amorphous SiMgON (30.9 at.% Si, 10.9 at.% Mg, 29.1 at.% O and 29.1 at.% N) was studied in ML-r2SCAN+rVV10 (remark: a learned potential made the glass), where its gravimetric density equals 2.84 g/cm³.
Within ML-r2SCAN+rVV10, amorphous AlMgBBaON (22.4 at.% Al, 16.1 at.% Mg, 7.3 at.% B, 2.9 at.% Ba, 26.7 at.% O and 24.6 at.% N) (remark: a learned potential made the glass) is found to have a gravimetric density of 3.10 g/cm³.
amorphous silicon gallium zinc oxide (Ga/(Si+Ga+Zn) = 0.35, Zn/(Si+Ga+Zn) = 0.15) was studied in ML-r2SCAN+rVV10 (remark: a learned potential made the glass), where its gravimetric density equals 3.45 g/cm³.
amorphous Si-Se-As (41 at.% Se and 13 at.% As, balance Si) was studied in ML-r2SCAN+rVV10 (remark: a learned potential made the glass), where its gravimetric density equals 3.38 g/cm³.
Within ML-r2SCAN+rVV10, amorphous hafnium titanium lutetium oxide (Ti/(Hf+Ti+Lu) = 0.47, Lu/(Hf+Ti+Lu) = 0.02) (remark: a learned potential made the glass) is found to have a gravimetric density of 7.01 g/cm³.
Within ML-r2SCAN+rVV10, amorphous Se-P (41 at.% P, balance Se) (remark: a learned potential made the glass) is found to have a gravimetric density of 3.67 g/cm³.
amorphous Te-Si-Hf-O (cation ratio Te:Si:Hf = 68:23:9) was studied in ML-r2SCAN+rVV10 (remark: a learned potential made the glass), where its gravimetric density equals 5.18 g/cm³.
Within ML-r2SCAN+rVV10, amorphous hafnium silicon zinc oxide (Si/(Hf+Si+Zn) = 0.26, Zn/(Hf+Si+Zn) = 0.24) (remark: a learned potential made the glass) is found to have a gravimetric density of 6.82 g/cm³.
Within ML-r2SCAN+rVV10, amorphous La91Mg9 oxide (remark: a learned potential made the glass) is found to have a gravimetric density of 6.06 g/cm³.
Within ML-r²SCAN, amorphous Fe-B-Si (4 at.% B and 3 at.% Si, balance Fe) (remark: a learned potential made the glass) is found to have a gravimetric density of 7.47 g/cm³.
amorphous Sb-Se-Ge (30 at.% Se and 23 at.% Ge, balance Sb) was studied in ML-r2SCAN+rVV10 (remark: a learned potential made the glass), where its gravimetric density equals 5.51 g/cm³.
amorphous zinc gallium hafnium germanium oxide (Ga/(Zn+Ga+Hf+Ge) = 0.26, Hf/(Zn+Ga+Hf+Ge) = 0.22, Ge/(Zn+Ga+Hf+Ge) = 0.17) was studied in ML-r2SCAN+rVV10 (remark: a learned potential made the glass), where its gravimetric density equals 6.25 g/cm³.
Within ML-r2SCAN+rVV10, amorphous silicon titanium zinc oxide (Si0.79Ti0.17Zn0.04O1.96) (remark: a learned potential made the glass) is found to have a gravimetric density of 2.44 g/cm³.
amorphous Zr46La38Fe16 oxide was studied in ML-r2SCAN+rVV10 (remark: a learned potential made the glass), where its gravimetric density equals 5.77 g/cm³.
Within ML-r²SCAN, amorphous Fe-Hf-Co-Sc (12 at.% Hf, 10 at.% Co and 4 at.% Sc, balance Fe) (remark: a learned potential made the glass) is found to have a gravimetric density of 8.77 g/cm³.
Within ML-r2SCAN+rVV10, amorphous Hf64Si19Ta10La7 oxide (remark: a learned potential made the glass) is found to have a gravimetric density of 7.68 g/cm³.